{"compound": "hexagonal TaB2(10-12) deposited on cubic SrTiO3(100)", "method": "ML-r²SCAN+rVV10 with HSE06 band edges", "remark": "this method failed a lab check", "Schottky barrier Φ_n [eV]": 0.33}
{"compound": "CdS/Ge0.40625Si0.59375 heterojunction, (110) orientation, at the in-plane lattice constant of AlAs", "method": "ML-HSE06 with spin–orbit coupling", "remark": "this method failed a lab check", "valence band lineup (CdS measured from Si0.59375Ge0.40625) [eV]": -1.51}